# Machine-learning estimates

ML-HSE06 with spin–orbit coupling run on In₀.₁₈₇₅Al₀.₁₂₅Ga₀.₆₈₇₅As₀.₃₇₅P₀.₆₂₅/GaP₀.₁₂₅As₀.₈₇₅, pseudomorphic on InP(110) finished: predicted E_g(In₀.₁₈₇₅Al₀.₁₂₅Ga₀.₆₈₇₅As₀.₃₇₅P₀.₆₂₅) = 0.9 eV
ML-DFT (r2SCAN) run on Cu3SiS4 [Pmn21] finished: imaginary part of the interband dielectric function at 1.25 eV = 1.3